Predictions of a model fitted to DFT for possibly hypothetical materials:

Q: What does ML-DFT-r2SCAN give for monoclinic Ca₃Si₈Ni₂P₁₂ in P2₁/c, No. 14?
A: The electronic permittivity is 12.3.

Task: estimate the ML-r2SCAN+rVV10 with HSE06 band edges result for the Pb(001)–Sr-terminated orthorhombic perovskite-structured SrHfO₃(010) interface.
Answer: electron barrier 2.82 eV

Q: What does ML-r2SCAN with HSE06's shift give for a-Si₀.₇₇Mg₀.₂₃OxNy (N/(N+O) = 0.5) (remark: a learned potential made the glass; this method failed a lab check)?
A: The predicted Tauc gap is 5.11 eV.

Q: What does ML-DFT-PBEsol give for monoclinic Ag₂Zr(BO₃)₂ in C2/m, No. 12?
A: The predicted band gap is 1.60 eV.

Q: What does ML-r2SCAN+rVV10 give for amorphous Ge35Ba17S48 (remark: a learned potential made the glass)?
A: The Young's modulus is 31.2 GPa.

Task: estimate the ML-DFT-r2SCAN result for a (100)-oriented surface of monoclinic TaVC (tantalum vanadium carbide) in P2/m, No. 10.
Answer: surface energy 3.00 J/m²

Q: What does ML-r2SCAN+rVV10 with HSE06 band edges give for the cubic Cu(111)/cubic CsPbBr₃(110) contact, lattice match 3 (remark: this method failed a lab check)?
A: The electron barrier is 0.33 eV.

Q: What does ML-DFT-r2SCAN give for neutral V_Mn in monoclinic La₄MnRuPt₂O₁₃ in P2₁/c, No. 14 (μ_Mn at the Mn-rich limit)?
A: The formation energy is 3.45 eV.